Surrogate-model predictions

Q: What does estimated r²SCAN+rVV10 give for a Co₂FeAl(100)/FePt(100) stack?
A: The work of separation (WoS) is 4.59 J m⁻².

Task: estimate the estimated r²SCAN+rVV10 result for the ZrSi(210)–Cd(0001) interface (remark: this method has passed no lab check, and failed one on pairs that react).
Answer: interfacial cleavage energy 1.54 J m⁻²

Task: estimate the estimated r²SCAN+rVV10 result for a SrNbO₃(010)/Ba₂NF(101̄4) stack (remark: this method failed a lab check: work of separation).
Answer: work of separation (WoS) 2.79 J m⁻²

Task: estimate the estimated r²SCAN+rVV10 result for P6/mmm YB2(11-20) on Fm-3m Cu(110).
Answer: work of separation (WoS) 3.22 J m⁻²

Task: estimate the estimated r²SCAN+rVV10 result for a Nb(110)/BaWO₄(001) stack (remark: this method failed a lab check: work of separation).
Answer: work of separation (WoS) 1.42 J m⁻²

Q: What does estimated r²SCAN+rVV10 give for a cubic GaN(100)/KH(100) stack?
A: The work of separation (WoS) is 1.41 J m⁻².

Task: estimate the estimated r²SCAN+rVV10 result for a PdAs₂(110)/CrO₂(110) stack.
Answer: work of separation (WoS) 1.21 J m⁻²

Q: What does estimated r²SCAN+rVV10 give for a LaPd₃(100)/CoSi(110) stack?
A: The work of separation (WoS) is 3.55 J m⁻².

Q: What does estimated r²SCAN+rVV10 give for an Ir₂P(100)/NbO(100) stack?
A: The work of separation (WoS) is 5.63 J m⁻².

Task: estimate the estimated r²SCAN+rVV10 result for Pnma NiGe(001) on R-3m RbSmSe2(10-11) (remark: this method failed a lab check: work of separation).
Answer: work of separation (WoS) 0.64 J m⁻²

Q: What does estimated r²SCAN+rVV10 give for P63/mmc Nb2AlC(0001) on R-3m SrCN2(11-20) (remark: this method failed a lab check: work of separation)?
A: The work of separation (WoS) is 1.31 J m⁻².

Q: What does estimated r²SCAN+rVV10 give for a LaRu₂(111)/HfRu(100) stack?
A: The work of separation (WoS) is 3.37 J m⁻².

Task: estimate the estimated r²SCAN+rVV10 result for Fm-3m Co2MnGa(111) on R-3m Sb2Te2Se(0001) (remark: this method failed a lab check: work of separation).
Answer: work of separation (WoS) 1.78 J m⁻²

Task: estimate the estimated r²SCAN+rVV10 result for a TiO₂(112) (I4₁/amd)/MgTe(112̄0) stack.
Answer: work of separation (WoS) 0.78 J m⁻²

Task: estimate the estimated r²SCAN+rVV10 result for a RuB₂(110)/Al(100) stack.
Answer: work of separation (WoS) 2.81 J m⁻²

Q: What does estimated r²SCAN+rVV10 give for a WC(101̄1)/Cu₂ZnSiS₄(010) stack (remark: this method failed a lab check: work of separation)?
A: The work of separation (WoS) is 1.86 J m⁻².

Task: estimate the estimated r²SCAN+rVV10 result for Fm-3m Ar(111) on R-3m RbSmS2(0001).
Answer: work of separation (WoS) 0.09 J m⁻²

Q: What does estimated r²SCAN+rVV10 give for an Y₂Si₂O₇(010)/Al₄C₃(0001) stack?
A: The work of separation (WoS) is 1.15 J m⁻².

Q: What does estimated r²SCAN+rVV10 give for La(111) on TiSi-ended Ti5Si3(10−11) (Mn5Si3 structure) (remark: this method has passed no lab check, and failed one on pairs that react)?
A: The interfacial cleavage energy is 2.61 J m⁻².

Q: What does estimated r²SCAN+rVV10 give for an YB₆(111)/hexagonal NbN(101̄1) stack?
A: The work of separation (WoS) is 2.66 J m⁻².

Task: estimate the estimated r²SCAN+rVV10 result for a ScSe(100)/KNdS₂(101̄4) stack (remark: this method failed a lab check: work of separation).
Answer: work of separation (WoS) 0.52 J m⁻²

Task: estimate the estimated r²SCAN+rVV10 result for a ThNiSn(110)/PdS(110) stack.
Answer: work of separation (WoS) 2.63 J m⁻²

Q: What does estimated r²SCAN+rVV10 give for a rhombohedral LaAlO₃(101̄4)/ferroelectric orthorhombic ZrO₂(110) stack?
A: The work of separation (WoS) is 2.49 J m⁻².

Q: What does estimated r²SCAN+rVV10 give for an InGaAs₂(100) [zincblende (110)]/LaOCl(001) stack?
A: The work of separation (WoS) is 0.36 J m⁻².

Task: estimate the estimated r²SCAN+rVV10 result for Pm-3n Nb3Ge(100) on Fm-3m Rh(100).
Answer: work of separation (WoS) 5.65 J m⁻²

Task: estimate the estimated r²SCAN+rVV10 result for a CuAl(101̄)/ZrPtGe(001) stack.
Answer: work of separation (WoS) 3.54 J m⁻²

Task: estimate the estimated r²SCAN+rVV10 result for a LaH₂(110)/TaO₂(100) stack.
Answer: work of separation (WoS) 1.33 J m⁻²

Task: estimate the estimated r²SCAN+rVV10 result for a NiSi₂(111)/NaF(100) stack (remark: this method failed a lab check: work of separation).
Answer: work of separation (WoS) 0.4 J m⁻²

Q: What does estimated r²SCAN+rVV10 give for a TbHg(100)/ZrSi₂(021) stack?
A: The work of separation (WoS) is 2.83 J m⁻².

Q: What does estimated r²SCAN+rVV10 give for the MoO₂(100)–CoAl(110) interface (remark: this method has passed no lab check, and failed one on pairs that react)?
A: The interfacial cleavage energy is 2.16 J m⁻².

Task: estimate the estimated r²SCAN+rVV10 result for a PtSb(101̄0)/AlB2-type YSi₂(101̄1) stack.
Answer: work of separation (WoS) 1.3 J m⁻²

Q: What does estimated r²SCAN+rVV10 give for a TaSi₂(101̄0)/CuTe(001) stack?
A: The work of separation (WoS) is 1.2 J m⁻².